Calculated results with some random noise added

approximate HSE06 run on wurtzite GaN, Ca on Ga's site next to P on N's site (remark: Ca_Ga–P_N can rearrange into a lower defect) finished: binding energy in the neutral charge state = -0.38 eV
approximate r2SCAN run on monoclinic HfO2, Ti in interstitial configuration in charge state +4 finished: activation energy for migration (along [1 0 1]) = 2.19 eV
approximate HSE06 run on hexagonal La2O3, single Si atom replacing La next to Si substituting for La (remark: the host may rearrange around Si_La–Si_La(-2)) finished: energy lowering upon pairing, Si_La(-1) + Si_La(-1) → Si_La–Si_La(-2) = 0.89 eV
approximate HSE06 run on bulk 2H-MoS2, complex of a vacant Mo site and a H atom at an interstitial site finished: fixed-charge binding energy (q = 0) = 1.51 eV
approximate HSE06 run on 4H-SiC, S on C's site next to interstitial F finished: Fermi-level-dependent binding energy at mid-gap = 1.32 eV
approximate HSE06 run on In0.5Ga0.5As, with In and Ga in alternate (001) planes (the real alloy is mostly random), Be-on-Ga substitution as a nearest neighbour of H at an interstitial site finished: binding energy at E_F = the conduction band's bottom = 0.61 eV
approximate HSE06 run on α-Al2O3, 1NN complex of Mg substituting for Al with a single N atom replacing O (remark: Mg_Al–N_O(-2) is lower with its parts further apart) finished: transition level below conduction band (-1/-2) = 3.96 eV
approximate r2SCAN run on Si (space group Fd-3m), Al_Si–V_Si complex carrying total charge 0, diamond-cubic, unpaired electrons: 1 finished: energy barrier for diffusion (excluding formation) (in all three dimensions) = 1.94 eV
approximate HSE06 run on Hf0.5Zr0.5O2 in hafnia's polar orthorhombic form, with Hf and Zr in alternate (001) planes, 1NN complex of the N-on-O substitution with the N_O substitutional defect finished: pair binding energy at total charge +3 = 3.21 eV
approximate HSE06 run on zinc-blende GaAs (space group F-43m), complex of Cu in place of one Ga atom and Ga replacing an As atom (remark: Cu_Ga–Ga_As can rearrange into a lower defect) finished: binding energy of the neutral pair = 1.36 eV
approximate HSE06 run on cubic diamond (C), B_C-N_C complex finished: binding energy associated with B_C(-1) + N_C(+1) → B_C–N_C(0) = 1.97 eV
approximate HSE06 run on beta-Ga2O3 (space group C2/m), complex of Al substituting for Ga and N at an O site (remark: Al_Ga–N_O(+3) has rearranged away from the named sites) finished: binding energy of the +3 complex = 0.15 eV